A fitted model's guesses for materials that may not exist (not calculations)

film of TiN(100) on TiSe(10-10) by ML-r²SCAN+rVV10 (remark: this method failed a lab check) -> interfacial work of separation 0.82 J m-2